OK so Be2KMgO6V has an ML-estimated zero-frequency dielectric constant of 8.1.